Estimates, from a fitted model

Columns: ML-estimated atomic volume [Å³]; ML-estimated Debye temperature [K]; ML-estimated formation enthalpy [eV/atom]; ML-estimated Young's modulus E [GPa]
ErLiSO5 = 11.58 426 -2.7 100
Sr13Dy8Zn4Pd4O37 = 13.62 397 -2.8 170
SrTi10.96V0.04O20 = 10.89 621 -3.3 200
SrNa2Ti2Ge4O14 = 12.70 474 -2.5 120
CaBiGaDy2O7 = 13.85 369 -2.9 140
RbCeSiS4 = 26.1 236 -1.7 41
intermetallic Cr0.75Fe2.25Ga = 12.39 404 -0.11 180
potassium neodymium molybdenum oxide (KNdMo2O8) = 14.86 314 -2.5 71
potassium chromium silver fluoride (K2CrAgF6) = 15.26 296 -2.7 50
intermetallic PrCrSn3 = 23.6 195 -0.44 90
CaTaNS2 = 17.82 333 -1.6 130
iron palladium iodide (FePd5I2) = 19.09 169 -0.25 59
CoHF (P4/nmm) = 8.63 451 -1.2 100
Rb3Tl2P3O12 = 15.20 291 -2.2 62
intermetallic SrIn12Ru4 = 22.0 249 -0.23 120
EuBW3O12 = 13.14 341 -2.5 110